Surrogate-model predictions

Within surrogate HSE, a C–Lu defect pair (C_Hf–Lu_Hf) in ferroelectric orthorhombic hafnium oxide is found to have a binding energy (positive if they attract) (between neutral defects) of 1.03 eV.